Predictions of a model fitted to DFT for materials that may not exist (not first-principles results):

amorphous SiO2–HfO2 dielectric stack incorporating a layer of V–Po–O with cation fractions of 75% V and 25% Po by ML-r2SCAN (remark: a learned potential made the glass; this method failed a lab check; the HfO2 is largely crystalline) -> ΔV_th -0.601 V
amorphous SiO2–HfO2 dielectric stack incorporating a layer of Ca–Pr–O with cation fractions of 50% Ca and 50% Pr by ML-r2SCAN (remark: a learned potential made the glass; this method failed a lab check; the HfO2 is largely crystalline) -> ΔV_th -0.777 V
amorphous SiO2–HfO2 dielectric stack incorporating a layer of Ag–Gd–O with cation fractions of 75% Ag and 25% Gd by ML-r2SCAN (remark: a learned potential made the glass; this method failed a lab check; the HfO2 is largely crystalline) -> ΔV_th -0.887 V
amorphous SiO2–HfO2 dielectric stack incorporating a layer of Li–Yb–O with cation fractions of 50% Li and 50% Yb by ML-r2SCAN (remark: a learned potential made the glass; this method failed a lab check; the HfO2 is largely crystalline) -> ΔV_th -0.653 V
amorphous SiO2–HfO2 dielectric stack incorporating a layer of Gd–Mo–O with cation fractions of 75% Gd and 25% Mo by ML-r2SCAN (remark: a learned potential made the glass; this method failed a lab check; the HfO2 is largely crystalline) -> ΔV_th -0.335 V
amorphous SiO2–HfO2 dielectric stack incorporating a layer of Ga–Ho–O with cation fractions of 75% Ga and 25% Ho by ML-r2SCAN (remark: a learned potential made the glass; this method failed a lab check; the HfO2 is largely crystalline) -> ΔV_th -0.020 V
amorphous SiO2–HfO2 dielectric stack incorporating a layer of Li–Y–O with cation fractions of 50% Li and 50% Y by ML-r2SCAN (remark: a learned potential made the glass; this method failed a lab check; the HfO2 is largely crystalline) -> ΔV_th -0.668 V
amorphous SiO2–HfO2 dielectric stack incorporating a layer of Ta–U–O with cation fractions of 75% Ta and 25% U by ML-r2SCAN (remark: a learned potential made the glass; this method failed a lab check; the HfO2 is largely crystalline) -> ΔV_th -0.274 V
amorphous SiO2/HfO2 with an oxide layer of 50% Nb and 50% Sn by ML-r2SCAN (remark: a learned potential made the glass; this method failed a lab check; the HfO2 is largely crystalline) -> ΔV_th -0.159 V
amorphous SiO2–HfO2 dielectric stack incorporating a layer of Nd–Mg–O with cation fractions of 75% Nd and 25% Mg by ML-r2SCAN (remark: a learned potential made the glass; this method failed a lab check; the HfO2 is largely crystalline) -> ΔV_th -0.543 V
amorphous SiO2–HfO2 dielectric stack incorporating a layer of Y–U–O with cation fractions of 50% Y and 50% U by ML-r2SCAN (remark: a learned potential made the glass; this method failed a lab check; the HfO2 is largely crystalline) -> ΔV_th -0.207 V
amorphous SiO2/HfO2 with an oxide layer of 75% P and 25% Ag by ML-r2SCAN (remark: a learned potential made the glass; this method failed a lab check; the HfO2 is largely crystalline) -> ΔV_th -0.787 V
amorphous SiO2–HfO2 dielectric stack incorporating a layer of Lu–Ta–O with cation fractions of 50% Lu and 50% Ta by ML-r2SCAN (remark: a learned potential made the glass; this method failed a lab check; the HfO2 is largely crystalline) -> ΔV_th -0.075 V
amorphous SiO2/HfO2 with an oxide layer of 75% Po and 25% Ba by ML-r2SCAN (remark: a learned potential made the glass; this method failed a lab check; the HfO2 is largely crystalline) -> ΔV_th -1.049 V
amorphous SiO2–HfO2 dielectric stack incorporating a layer of V–Lu–O with cation fractions of 75% V and 25% Lu by ML-r2SCAN (remark: a learned potential made the glass; this method failed a lab check; the HfO2 is largely crystalline) -> ΔV_th -0.147 V
amorphous SiO2–HfO2 dielectric stack incorporating a layer of Ba–Th–O with cation fractions of 50% Ba and 50% Th by ML-r2SCAN (remark: a learned potential made the glass; this method failed a lab check; the HfO2 is largely crystalline) -> ΔV_th -0.938 V
amorphous SiO2/HfO2 with an oxide layer of 75% Y and 25% Pb by ML-r2SCAN (remark: a learned potential made the glass; this method failed a lab check; the HfO2 is largely crystalline) -> ΔV_th -0.564 V
amorphous SiO2–HfO2 dielectric stack incorporating a layer of Ba–Sn–O with cation fractions of 50% Ba and 50% Sn by ML-r2SCAN (remark: a learned potential made the glass; this method failed a lab check; the HfO2 is largely crystalline) -> ΔV_th -0.796 V
amorphous SiO2/HfO2 with a mixed-oxide dipole layer (50% Ga, 50% Gd, 3.6×10¹⁴ cations/cm²) by ML-r2SCAN (remark: a learned potential made the glass; this method failed a lab check; the HfO2 is largely crystalline) -> ΔV_th -0.207 V
amorphous SiO2–HfO2 dielectric stack incorporating a layer of Eu–Sc–O with cation fractions of 75% Eu and 25% Sc by ML-r2SCAN (remark: a learned potential made the glass; this method failed a lab check; the HfO2 is largely crystalline) -> ΔV_th -0.346 V
amorphous SiO2–HfO2 dielectric stack incorporating a layer of Ca–Dy–O with cation fractions of 75% Ca and 25% Dy by ML-r2SCAN (remark: a learned potential made the glass; this method failed a lab check; the HfO2 is largely crystalline) -> ΔV_th -0.770 V
amorphous SiO2–HfO2 dielectric stack incorporating a layer of Dy–In–O with cation fractions of 75% Dy and 25% In by ML-r2SCAN (remark: a learned potential made the glass; this method failed a lab check; the HfO2 is largely crystalline) -> ΔV_th -0.316 V
amorphous SiO2–HfO2 dielectric stack incorporating a layer of Cs–Pr–O with cation fractions of 50% Cs and 50% Pr by ML-r2SCAN (remark: a learned potential made the glass; this method failed a lab check; the HfO2 is largely crystalline) -> ΔV_th -1.305 V
amorphous SiO2–HfO2 dielectric stack incorporating a layer of La–S–O with cation fractions of 75% La and 25% S by ML-r2SCAN (remark: a learned potential made the glass; this method failed a lab check; the HfO2 is largely crystalline) -> ΔV_th -0.585 V
amorphous SiO2/HfO2 with an oxide layer of 75% Na and 25% Sn by ML-r2SCAN (remark: a learned potential made the glass; this method failed a lab check; the HfO2 is largely crystalline) -> ΔV_th -1.262 V
amorphous SiO2/HfO2 with an oxide layer of 75% Sr and 25% Y by ML-r2SCAN (remark: a learned potential made the glass; this method failed a lab check; the HfO2 is largely crystalline) -> ΔV_th -1.012 V
amorphous SiO2/HfO2 with an oxide layer of 50% Pm and 50% Lu, at 3.6×10¹⁴ cations/cm² by ML-r2SCAN (remark: a learned potential made the glass; this method failed a lab check; the HfO2 is largely crystalline) -> ΔV_th -0.400 V
amorphous SiO2–HfO2 dielectric stack incorporating a layer of Sr–Y–O with cation fractions of 50% Sr and 50% Y by ML-r2SCAN (remark: a learned potential made the glass; this method failed a lab check; the HfO2 is largely crystalline) -> ΔV_th -0.839 V
amorphous SiO2/HfO2 with an oxide layer of 75% Ti and 25% P by ML-r2SCAN (remark: a learned potential made the glass; this method failed a lab check; the HfO2 is largely crystalline) -> ΔV_th -0.207 V
amorphous SiO2–HfO2 dielectric stack incorporating a layer of Ce–Gd–O with cation fractions of 50% Ce and 50% Gd by ML-r2SCAN (remark: a learned potential made the glass; this method failed a lab check; the HfO2 is largely crystalline) -> ΔV_th -0.475 V
amorphous SiO2–HfO2 dielectric stack incorporating a layer of V–Ga–O with cation fractions of 75% V and 25% Ga by ML-r2SCAN (remark: a learned potential made the glass; this method failed a lab check; the HfO2 is largely crystalline) -> ΔV_th -0.105 V
amorphous SiO2–HfO2 dielectric stack incorporating a layer of Pa–Nb–O with cation fractions of 75% Pa and 25% Nb by ML-r2SCAN (remark: a learned potential made the glass; this method failed a lab check; the HfO2 is largely crystalline) -> ΔV_th -0.199 V